Calculated results with some random noise added

approximate HSE06 hybrid DFT run on ferroelectric orthorhombic hafnium(IV) oxide, complex of a titanium-on-hafnium substitution and an oxygen monovacancy (Ti_Hf–V_O) finished: (2+/+) charge transition level above the VBM = 3.16 eV